A machine-learned model estimated all of the following values to approximate the stated functional; they are not calculations or measurements. Some random noise has been added.

The value we adopt for the ML-predicted r2SCAN interfacial dopant segregation energy of an interstitial Cr atom at the interface between Gd and SiGe(001) (remark: an idealized interface) is -3.8 eV.
If ML-predicted HSE06 is used for Si (Fd-3m) containing an extra Zr atom between lattice sites and a single Sc atom replacing Si as nearest neighbours, the resulting pair binding energy (energy of the isolated neutral defects minus that of the neutral pair) is about 2.2 eV.
System: a layer of Ag(111) on a substrate of SrO-ended cubic perovskite-type SrTiO3(001) with 1.1e15 Cl atoms per square centimetre sandwiched between them (remark: this method failed a lab check: a work of adhesion's change between two substrates); functional: ML-predicted r2SCAN+rVV10; work of separation: 1.1 J/m².
If you need the complex binding energy (sum of the two neutral formation energies minus that of the neutral pair) for a single W interstitial with an extra Ag atom between lattice sites as its nearest neighbour in diamond, ML-predicted HSE06 gives 4.72 eV.
